A fitted model's guesses (not calculations):

We ran ML-r2SCAN meta-GGA on the (013) surface of Tl2Ba2Se5 [P1] and found that its surface energy γ is 0.29 J/m^2.
We ran ML-r²SCAN+rVV10 on Immm Nb3B4(001) on P21/m ZrTe3(001) (remark: this method failed a lab check) and found that its ideal work of separation (W_sep) is 2.28 J/m^2.
We ran ML-r²SCAN+rVV10 on C4H6AgCl3O3S [P-1] and found that its conduction-band effective mass is 4.5 mₑ.
When the (010) surface plane of K2AsPO4 [Pbcm] (from the bulk band edges) is calculated with ML-HSE06 hybrid DFT, the ionization potential is 5.51 eV.